Neural-network predictions for materials that may not exist.

| Formula | Symmetry | Functional | E_coh [eV per atom] |
|---|---|---|---|
| Ba3SnGe3S | C2/m | ML-r2SCAN meta-GGA | 4.0 |